Estimates, from a fitted model

# ML-estimated Debye characteristic temperature [K]; ML-estimated enthalpy of formation ΔH_f [eV/atom]; ML-estimated highest Γ-point phonon frequency [meV]; ML-estimated volume per atom [Å³]; ML-estimated incompressibility [GPa]
GaGe3, 304 -0.01 32.1 20.5 63
Ce3TiHg5, 153 -0.46 19.9 24.8 63
Ru2GeMg, 416 -0.31 41.1 14.01 190
Ir0.58Rh0.306Co0.054Se2, 238 -0.43 33.3 18.89 110
SrPb4, 122 -0.34 14.3 31.1 38
Mn2Os2O7, 442 -1.49 86.2 11.11 170
PrCo4N12, 481 0.14 183 11.70 100
CrH4I3O11, 284 -0.78 230 12.45 31
Ge0.08TePb0.92, 170 -0.34 5.11 32.7 41
Ba0.92Ni4Sb8.25Sn3.75, 264 -0.32 25.4 23.5 79
Pr(As3Sb)4, 247 -0.20 30.5 24.5 53
B0.78Mo5P2.22, 483 -0.48 72.4 13.34 270
Sn3(B3Ru4)2, 411 -0.28 79.8 12.23 240
LiSn4Au, 177 -0.26 25.4 23.1 59
HfMo2Si2C, 416 -0.56 77.3 13.86 210
Cu12Sb4Se13, 168 -0.25 27.8 21.0 39
Co6Ni6Ge, 431 -0.10 35.5 11.11 200
BiSi0.7Ge0.3Se3, 185 -0.41 60.6 26.8 37
Nb20.2Ta0.2Ru5.7Ge3.9, 407 -0.34 36.4 16.62 220
AlS3As, 247 -0.71 60.2 22.6 21
MgCo3Si0.78B0.22, 471 -0.29 66.0 12.00 170
Sn0.85Be0.15F4, 305 -2.62 101 13.37 30
PdRe, 383 -0.04 24.6 14.50 280
EuAu2Ga2, 178 -0.61 23.6 20.7 80
BaCrFeAu2, 166 -0.23 25.6 21.5 67
Co19Cu9Mo19Pd34Pt19, 314 -0.13 30.8 13.92 220
Zn2Mo4S, 351 -0.22 51.9 14.99 190
As6GdMg8PRb2, 290 -0.89 40.8 25.2 42
Na0.29Ca0.71Cu3Ru4O12, 521 -1.24 83.8 10.16 230
CrB2Cu, 709 -0.26 96.4 8.75 210
RhTi3, 254 -0.50 36.7 15.68 150
Bi2AuPd (P63/mmc, #194), 151 -0.24 20.0 23.2 80